{"formula": "kieserite-type ZnSeO4·H2O", "xc": "ML-DFT (r2SCAN)", "optical permittivity ε_opt": 2.95}